Output of a DFT surrogate.

With ML-RPBE, we obtain for Ho2NbPt9 (113) (space group P4/mmm) a ΔE_H (RPBE) of -0.62 eV.